Source of all values: a machine-learned model estimating the named method's output, not calculations or measurements. Some random noise has been added.

The solute segregation energy (energy with the dopant at its preferred interface site less that with it in the semiconductor) that estimated r2SCAN assigns to zinc at a site normally held by Si at the boundary between Si(100) and a film of ScNiGa₂ (remark: an idealized interface) is -2.1 eV.
When interstitial vanadium at the plane of contact between Ir₂Si and Si(111) (remark: an idealized interface) is treated with estimated r2SCAN, the segregation energy (final minus initial energy as the dopant leaves the semiconductor interior for the best interface site) is -1.5 eV.
The estimated r2SCAN functional places the interface segregation energy (lowest-energy interface site minus semiconductor bulk site) for an interstitial gold atom at the junction of Cd and Ge(100) (remark: an idealized interface) at -2.52 eV.
The interface segregation energy (lowest-energy interface site minus semiconductor bulk site) for interstitial palladium at the plane of contact between Nb₅Si₃ and SiGe(100) (remark: an idealized interface), according to estimated r2SCAN, is -1.53 eV.
